{"compound": "a-Si0.7Nd0.3O1.85 gate dielectric on In2AsP", "method": "ML-r²SCAN with hybrid band edges", "remark": "a learned potential made the glass; this method failed a lab check; 4f levels left out", "electron barrier [eV]": 4.02}
{"compound": "Rh(111)/ML PtTe2 junction", "method": "ML-r²SCAN+rVV10 with HSE06 band edges", "remark": "this method failed a lab check", "electron barrier [eV]": 1.06}
{"compound": "6H-SiC(0001)/ScIr interface", "method": "ML-r²SCAN with HSE06 band edges", "remark": "this method failed a lab check", "electron barrier [eV]": 1.13}
{"compound": "TaPt2B(11-20) surface", "space_group": "P-3m1", "method": "ML-DFT-r2SCAN", "work function [eV]": 4.73}
{"compound": "FeTlSb(110) surface", "space_group": "F-43m", "method": "ML-r²SCAN+rVV10", "surface energy [J/m²]": 0.50}
{"compound": "Mg3Al3Ga3N8", "space_group": "P2", "system": "temperature: 300", "method": "ML-r²SCAN+rVV10", "mean lattice thermal conductivity with one isotope of each element at 300 K by the Boltzmann equation in r2SCAN [W/(m K)]": 61}
{"compound": "Sc4AgAu2Zn", "space_group": "R-3m", "method": "ML-r²SCAN, quasi-harmonic to first order", "mean linear thermal expansion at 300 K by r2SCAN [10⁻⁶/K]": 13.5}
{"compound": "Al0.0625Ga0.9375As–Si0.5Ge0.375Sn0.125 heterointerface on a (001) Si0.59375Ge0.40625 substrate", "method": "ML-HSE06+SOC", "remark": "this method failed a lab check", "hole barrier from the first layer into the second [eV]": -0.38}